Estimated by a model fitted to DFT

{"compound": "V3Ge(111) on nickel ditelluride (0001)", "method": "ML-predicted r2SCAN+rVV10", "work of separation [J/m²]": 3}
{"compound": "Ta3AlC2(0001) on zinc cyanamide (110)", "method": "ML-predicted r2SCAN+rVV10", "remark": "this method failed a lab check: work of separation", "work of separation [J/m²]": 1.6}
{"compound": "magnesium pyrovanadate (001) on sodium sulfide (111)", "method": "ML-predicted r2SCAN+rVV10", "work of separation [J/m²]": 0.5}
{"compound": "β-YF3-type yttrium fluoride (001) covered by Pt3Sn(111)", "method": "ML-predicted r2SCAN+rVV10", "remark": "this method failed a lab check: a work of adhesion's change between two substrates", "work of separation [J/m²]": 0.6}
{"compound": "silver iodide (100) on monoclinic alumina(100)", "method": "ML-predicted r2SCAN+rVV10", "work of separation [J/m²]": 0.3}
{"compound": "tantalum disilicide (0001) on hexagonal cobalt(10-11)", "method": "ML-predicted r2SCAN+rVV10", "work of separation [J/m²]": 4.8}
{"compound": "Fm-3m LiI(100) on Fm-3m CsH(100)", "method": "ML-predicted r2SCAN+rVV10", "work of separation [J/m²]": 0.3}
{"compound": "dihafnium sulfide (0001) on nickel phosphorus trisulfide (001)", "method": "ML-predicted r2SCAN+rVV10", "remark": "this method failed a lab check: work of separation", "work of separation [J/m²]": 4.1}
{"compound": "cobalt monoboride (001) on 4H silicon carbide (10-10)", "method": "ML-predicted r2SCAN+rVV10", "remark": "this method failed a lab check: work of separation", "work of separation [J/m²]": 3.8}
{"compound": "nickel diantimonide (010) on Cr5B3(001)", "method": "ML-predicted r2SCAN+rVV10", "work of separation [J/m²]": 3.3}
{"compound": "lithium fluoride (100) on rubidium sulfide (111)", "method": "ML-predicted r2SCAN+rVV10", "work of separation [J/m²]": 0.2}
{"compound": "zirconium silicon sulfide (001) on copper cadmium germanium selenide (001)", "method": "ML-predicted r2SCAN+rVV10", "remark": "this method failed a lab check: work of separation", "work of separation [J/m²]": 0.4}
{"compound": "Ta3B2(100) on beryllium selenide (110)", "method": "ML-predicted r2SCAN+rVV10", "remark": "this method failed a lab check: work of separation", "work of separation [J/m²]": 1.5}
{"compound": "palladium(111) on copper niobium sulfide (110)", "method": "ML-predicted r2SCAN+rVV10", "remark": "this method failed a lab check: work of separation", "work of separation [J/m²]": 1.5}
{"compound": "MgPd(110) on Nb3Au(110)", "method": "ML-predicted r2SCAN+rVV10", "work of separation [J/m²]": 3.2}
{"compound": "niobium gallium carbide (0001) on Nb4O5(100)", "method": "ML-predicted r2SCAN+rVV10", "work of separation [J/m²]": 3.7}